# ML estimates for possibly hypothetical materials (not calculations)

1. Nb3Ni3C(111) slab (space group Fd-3m): ML-PBEsol E_surf 2.54 J m⁻²
2. BaPtAl(11-1) slab (space group P1): ML-r2SCAN work function 2.55 eV
3. LiAcS2 (space group P21/c): ML-r2SCAN (remark: without LO-TO splitting) maximum zone-center phonon frequency (no LO-TO splitting) 383 cm^-1
4. InGaSb (In content 25%)/InP heterojunction on a (001) In0.625Al0.375Sb substrate: ML-HSE06+SOC (remark: this method failed a lab check) barrier height for electrons going from In0.25Ga0.75Sb to InP -0.25 eV
5. TlSrVO4(101) slab (space group Pnma), from the bulk band edges: ML-HSE06 ionization potential (IP) 6.39 eV
6. HfZrSiYOxNy glass (Hf:Zr:Si:Y = 64:15:11:10, O:N = 65:35): ML-r²SCAN with HSE06's shift (remark: a learned potential made the glass; this method failed a lab check) predicted Tauc bandgap E_g 3.59 eV
7. Li2PbZnS4(100) slab (space group I-4): ML-r²SCAN+rVV10 ionization potential (IP) 6.20 eV
8. InAlSb (In content 50%)/ZnCdTe (Zn content 56.25%) heterojunction on a (001) GaSb substrate: ML-HSE06+SOC (remark: this method failed a lab check) barrier height for holes going from In0.5Al0.5Sb to Zn0.5625Cd0.4375Te 0.60 eV
9. interface between ScZn12 and 4H-SiC(000-1): ML-r²SCAN with HSE06 band edges (remark: this method failed a lab check) Schottky barrier to the conduction band 2.45 eV
10. BiAcO3 (space group I4/mcm), 300 K: ML-r2SCAN lattice thermal conductivity without isotope scattering 2.77 W m⁻¹ K⁻¹
11. interface between crystalline TiCoC2 and a-Al2O3, with 2 O/nm² at the interface: ML-r2SCAN (remark: a learned potential made the glass; this method failed a lab check) gate electrode EWF 3.91 eV
12. C40 tantalum digermanide, Ge/Ta site exchange, charge: 0: ML-r2SCAN ΔE for site exchange of a nearby atom pair 3.93 eV